Learned estimates of DFT results for known or invented materials.

With ML-r2SCAN meta-GGA, we obtain for LaCuPb2 in P21/c a predicted E_g of 0.00 eV.

Calculations on Mn4AuZn in I422 with ML-r2SCAN meta-GGA yield a predicted E_g of 0.00 eV.